{"compound": "Zn3Al2O6", "space_group": "I4/mmm", "system": "(105) surface, from the bulk band edges", "method": "ML-DFT-HSE06", "ionization potential (IP) [eV]": 6.70}
{"compound": "LiFrF2 (11-1)", "space_group": "C2/c, monoclinic", "system": "from the bulk band edges", "method": "ML-r2SCAN+U", "ionization potential (IP) [eV]": 6.42}